# Surrogate-model predictions for materials that may not exist

ordered Na₀.₅Li₀.₅SbMoO₆ (space group Cm) by ML-r2SCAN → electronic permittivity by r2SCAN 4.23
amorphous C52Al48 oxide by ML-r2SCAN with HSE06's shift (remark: a learned potential made the glass; this method failed a lab check) → estimated Tauc gap 6.29 eV
PoSnO₄ (space group P2/c), carriers: electrons by ML-HSE06 with spin-orbit coupling where it matters → mean electron mass 0.59 electron masses
Ta5B6 on CdTe(110) by ML-r2SCAN → interface energy 1.84 J/m²
Li2Rh3Ge5 (space group Ibam), Ge and Rh on each other's sites, charge: 0 by ML-r2SCAN → energy to exchange two nearby atoms 1.58 eV
Y13Sc2Al6GaAg2 (space group P3m1) by ML-r2SCAN → plasma frequency 1.54 eV
MoNi on ZrO₂ by ML-r2SCAN (remark: a learned potential made the glass) → unrelaxed work of separation 2.48 J/m²
amorphous SiO₂/HfO₂ with a mixed-oxide dipole layer (75% Cs, 25% Ca) by ML-r2SCAN (remark: a learned potential made the glass; this method failed a lab check; the HfO2 is largely crystalline) → threshold shift -1.981 V